Estimated by a model fitted to DFT

[ML-predicted HSE] monoclinic HfO2 [P21/c], Te on O's site next to interstitial vanadium (V, which isn't a vacancy): binding energy (Te_O× + vanadiumᵢ••• -> (Te_O-vanadiumᵢ)•••, positive if bound) = 0.63 eV
[ML-predicted HSE] diamond cubic Si [Fd-3m], interstitial O next to interstitial vanadium (V, which isn't a vacancy): binding energy (Oᵢ× + vanadiumᵢ× -> (Oᵢ-vanadiumᵢ)×, positive if bound) = 0.66 eV
[ML-estimated HSE] 4H-silicon carbide, cobalt interstitial defect adjacent to a sodium interstitial defect: binding energy (neutral pair from neutral constituents, positive if bound) = 0.95 eV
[estimated HSE] monoclinic zirconia, copper interstitial defect adjacent to a fluorine interstitial defect: binding energy (Fermi level at the host's own trapped hole's level, positive if bound) = -0.14 eV
[ML-estimated HSE] wurtzite GaN [P63mc], C on N's site next to interstitial N: binding energy (C_N× + Nᵢ•• -> (C_N-Nᵢ)••, positive if bound) = 3.02 eV
[surrogate HSE] w-aluminum nitride, boron substitutional on aluminum adjacent to a potassium substitutional on aluminum: binding energy (B_Al× + K_Al• -> (B_Al-K_Al)•, positive if bound) = 1.39 eV
[ML-estimated HSE] h-boron nitride, molybdenum substitutional on boron adjacent to a fluorine interstitial defect: binding energy (Mo_B× + Fᵢ′ -> (Mo_B-Fᵢ)′, positive if bound) = 1.31 eV
[ML-HSE] c-indium oxide, potassium substitutional on indium adjacent to a hydrogen interstitial defect: binding energy (K_In• + Hᵢ• -> (K_In-Hᵢ)••, positive if bound) = 0.39 eV